Properties predicted by machine learning for materials that may not exist (not calculations).

When an Au_Si center in tetragonal manganese aluminum silicide (MnAlSi) (#107) is calculated with ML-r2SCAN with HSE06 band edges (remark: further charges may be stable), the transition level above valence band (0/-1) is 0.65 eV. When crystalline Nb3ScN4/HfO2 is calculated with ML-DFT (r2SCAN) (remark: a learned potential made the glass; this method failed a lab check), the effective work function is 3.61 eV. We ran ML-r2SCAN+rVV10 with HSE06 band edges on the Cd(0001)/1L PdSe2 contact (remark: this method failed a lab check) and found that its electron barrier is 0.60 eV. When a (0001)-oriented surface of trigonal titanium molybdenum carbide (TiMo2C3) (#164) is calculated with ML-DFT (r2SCAN), the surface energy is 3.29 J/m2. When the AlN(10-10)/BaAgP(10-10) interface is calculated with ML-r2SCAN+rVV10 (remark: this method failed a lab check), the work of separation is 1.02 J/m². We ran ML-r2SCAN and r2SCAN+rVV10 on monoclinic Zn(NSi3)2·2H2O (#14) and found that its electronic permittivity is 4.22. When triclinic Al8B16As2P4H21 (#1) is calculated with ML-r2SCAN+rVV10, the electron effective mass is 1.37 m_e. When a S_i center in orthorhombic Bi2S2(TeS4) (#68) is calculated with ML-r2SCAN with HSE06 band edges (remark: further charges may be stable), the transition level above valence band (+1/0) is 0.49 eV.